ML-HSE06 gives CaCoFe2La3O10 (Pmn2_1) a high-frequency relative permittivity of 5.1.
ML-HSE06 predicts that Cu2H3O10RbSe2 (P2/c) has a high-frequency relative permittivity of 2.9.
ML-HSE06 predicts that Na2O10PbRb2SiTa2 (P-1) has a high-frequency relative permittivity of 2.9.
ML-r²SCAN gives copper gold selenide (CuAuSe) (Pbcm) a r2SCAN electronic dielectric constant of 12.
ML-r²SCAN gives Ge7O31Sb3Sc7 (P-1) a r2SCAN electronic dielectric constant of 4.1.
ML-HSE06 gives SiH4N2F2 (Cm) a high-frequency relative permittivity of 2.2.
ML-HSE06, on the structure from r2SCAN predicts that O6RuSi2 (C2/c) has an electronic contribution to the relative permittivity at the HSE06 level of 3.7.
ML-r²SCAN predicts that Rb2Zn(H2P2O7)2·2H2O (P-1) has a high-frequency relative permittivity of 2.3.
ML-r²SCAN predicts that aluminum copper oxide (Al3Cu11O10) (C2) has a r2SCAN electronic dielectric constant of 6.2.
ML-HSE06 predicts that calcium selenide (CaSe2) (Pa-3) has a high-frequency relative permittivity of 5.0.
ML-HSE06 predicts that YAgGeTe3 (P21/m) has a high-frequency relative permittivity of 13.
ML-r²SCAN gives Br3GeI3Na2Ni (P2_1/m) a r2SCAN electronic dielectric constant of 4.6.
ML-r²SCAN predicts that barium magnesium tantalum nitride (BaMgTaN3) (Cmcm) has a r2SCAN electronic dielectric constant of 6.6.
ML-r²SCAN predicts that CaThO3 (Pm-3m) has a r2SCAN electronic dielectric constant of 4.2.
ML-r²SCAN predicts that Ba14Si8SnS14O18 (P2) has a high-frequency relative permittivity of 3.8.
ML-HSE06 predicts that silver barium niobium oxide (AgBa3NbO6) (R-3c) has a high-frequency relative permittivity of 4.2.
ML-r²SCAN predicts that silver strontium niobium oxide (AgSr2Nb3O10) (Fdd2) has a r2SCAN electronic dielectric constant of 5.0.
ML-r2SCAN and r2SCAN+rVV10 gives K2AgVS4 (Fddd) a high-frequency relative permittivity of 4.6.
ML-r2SCAN0 gives C14H13N3O3 (Cc) a high-frequency relative permittivity of 2.9.
ML-r²SCAN predicts that zinc gallium sulfide (Zn2Ga2S5) (P2_1) has a high-frequency relative permittivity of 5.3.
ML-HSE06 predicts that AgGeIrS2 (Cmc2_1) has a high-frequency relative permittivity of 12.
ML-r²SCAN gives zinc metaarsenite (P4_2/mbc) a high-frequency relative permittivity of 3.9.
ML-HSEsol predicts that AsBr3Co3 (Pm) has a high-frequency relative permittivity of 6.0.
ML-r²SCAN gives Hg3OS3Zn (P-31m) a r2SCAN electronic dielectric constant of 8.